Surrogate-model predictions for materials that may not exist

ML-r²SCAN predicts that RuOs2Ag9Mg2Ca3 [P2/m] has a permittivity at 633 nm (ε2) of 19.
ML-r²SCAN predicts that the scandium chromium rhodium oxide ScCrRhO6 [P42nm] has a Poisson ratio of 0.33.
ML-r2SCAN+rVV10 gives Na3TiV2Se6 [C2/m] a cohesive energy with spin-orbit coupling of 4.1 eV/atom.
ML-r²SCAN gives a neutral Cr vacancy in Mo-Cr-Al compound MoCr2Al8 [C2/m] a change of the net moment by a vacancy of 2.53 μB.